These notes report only estimates from a machine-learned model of what the named methods would give, not calculations or measurements. Some random noise has been added.

The predicted incremental binding energy (separate cluster and interstitial minus the combined complex, all neutral) for a single Pd interstitial added to a monovacancy with four Ge substituted in its first shell in Si-I, using surrogate hybrid DFT (HSE06), is about 3.1 eV.
The surrogate hybrid DFT (HSE06) number for the complex binding energy (neutral pair from neutral constituents, energy cost of separating the pair) of Sn on Si's site next to Ta on Ge's site in zinc-blende SiGe (F-43m, an ordered alloy) is 0.5 eV.
Turning to Fe at an interstitial site trapped by a vacancy with one Mg on neighbouring lattice sites in Ge (remark: all defects neutral), the surrogate hybrid DFT (HSE06) interstitial-to-cluster binding energy amounts to 2.4 eV.
Next is a vacant site bordered by four Sn in substitutional positions in diamond-cubic Ge (Fd-3m) after capturing the W_i defect, where surrogate hybrid DFT (HSE06) puts the incremental binding energy (separate cluster and interstitial minus the combined complex, all neutral) at 2.4 eV.
Result for a defect pair of carbon at an interstitial site and rhenium at a substitutional site in diamond-cubic germanium, surrogate hybrid DFT (HSE06) level, binding energy (positive if bound) for neutral defects: 2.63 eV.
For a dopant-vacancy complex of composition S2BiV in diamond cubic elemental silicon, the surrogate hybrid DFT (HSE06) total neutral-cluster binding energy is 7.6 eV.
We consider a defect pair of a substitutional Ga dopant and a substitutional In dopant in silicon, for which the surrogate hybrid DFT (HSE06) binding energy (positive if they attract) (between neutral defects) is about 0.3 eV.
Surrogate hybrid DFT (HSE06) | the $\mathrm{Au_{i}}$–$\mathrm{Al_{Si}}$ center in zinc-blende SiGe (ordered alloy phase) | binding energy (energy cost of separating the pair) for neutral defects | 1.20 eV
Turning to Cu on Si's site next to interstitial Ni in diamond cubic Si (Fd-3m), the surrogate hybrid DFT (HSE06) pair binding energy (positive means attraction) for neutral pair from neutral constituents amounts to about 1.7 eV.
In the surrogate hybrid DFT (HSE06) description of the Mn-Au pair (Mn_Ge–Au_Si) in zinc-blende Si0.5Ge0.5 (long-range-ordered alloy), the binding energy Eb (isolated defects minus complex) for neutral pair from neutral constituents is 0.8 eV.
This section concerns the defect in Ge (germanium) made by adding an extra O atom between lattice sites to a vacancy with two Se on neighbouring lattice sites, whose interstitial binding energy (relative to the existing neutral cluster and a distant neutral interstitial, positive if bound) in surrogate hybrid DFT (HSE06) is 2.12 eV.
Going by surrogate hybrid DFT (HSE06), the interstitial trapping energy for an interstitial vanadium atom trapped by a cluster of one In substituted next to a vacancy in diamond cubic Si (Fd-3m) (remark: all defects neutral) should be 1.9 eV.
Our surrogate hybrid DFT (HSE06) estimate of the pair binding energy for neutral pair from neutral constituents (positive means attraction) for a H interstitial paired with a Na interstitial in Si (silicon) is about 1.0 eV.
Going by surrogate hybrid DFT (HSE06), the binding energy (neutral defects, isolated defects minus complex) for a pair made of Zn on a lattice site and Cu on a lattice site in diamond cubic Si (Fd-3m, #227) should be 1.37 eV.
The surrogate hybrid DFT (HSE06) number for the pair binding energy for neutral defects (positive = bound) of Pd on Si's site next to Sn on Si's site in diamond cubic Si (Fd-3m) is 0.33 eV.
